Estimates, from a fitted model

# ML-estimated band gap [eV]
Be2Si0.75Ge0.25O4: 7.67
GeP0.04As0.96Se: 1.60
Al0.74Ga0.26P: 2.45
AlGdTe3 [P6_5]: 1.27
GaPbSeF: 1.10
KSmTe2Hg2: 1.24
As0.15P0.85: 0.20
Lu0.71Ho0.29VO4: 3.66
Eu0.05Sn0.95Te: 0.28
Pb0.88Cu0.12Se: 0.54
Cs2SCl6: 2.74
Ga2Nd4O9: 4.78
BaCeCu0.99Ag0.01S3: 1.83
Cs2TeBr3.95F0.05I2: 1.78
ZnK2Ge3Te8: 1.10
Na2ZnSbS4H: 2.68
NaV1.2P0.8O5: 1.63
Bi1.99Ge0.01Te2Se: 0.27
Rb2PtC4N4Cl2: 3.91
Al5Sn0.67Ge0.33Pb4S12: 2.42
CuCl1.94I0.06: 2.18
Sr0.85Ba0.15HfO3: 5.95
Rb0.8Tl0.2YTe2S6: 1.84
CuGa0.1In0.9Te2: 1.02
As22Ge6Sn8Sr13 [I-42m]: 0.68
Mn3As7BrO13: 3.02
Lu3BSe3O3: 2.21
CeO0.4F0.6BiS2: 0.73
Rb4GeS4: 3.17
Ge0.28TePb0.72: 0.35
WFeNaTeO8: 2.35
KPGe2O7: 5.63